Estimated by a model fitted to DFT

zinc-blende GaP, Si interstitial, q = +2 | estimated r2SCAN | migration barrier 1.18 eV
SiC (P63mc), vacancy-mediated Co diffusion, 4H, on C's site, paired with a vacancy of C, charge +1 | ML-r2SCAN | long-range migration barrier 4.81 eV
θ-Al2O3, Cr interstitial in charge state +2 | surrogate r2SCAN | migration barrier 0.77 eV
ZrO2 (P42/nmc), Na migration by the interstitial mechanism, tetragonal, charge +1 | estimated r2SCAN | diffusion barrier 1.95 eV
AlN, interstitially diffusing Mo carrying total charge +3, wurtzite | ML-r2SCAN | diffusion barrier 2.15 eV
GaSb (F-43m), Lu migration by the interstitial mechanism, zinc-blende, charge +1 | ML-r2SCAN | migration barrier 1.33 eV
ZnSe (F-43m), interstitial P atoms carrying total charge -1, zinc-blende | ML-predicted r2SCAN | hopping barrier for long-range diffusion 0.83 eV
Si, -1 state of the Hf_Si–V_Si complex, diamond-cubic | surrogate r2SCAN | migration energy 2.33 eV
β-Si3N4, mobile interstitial Zn, q = +2 | ML-r2SCAN | long-range migration barrier 0.03 eV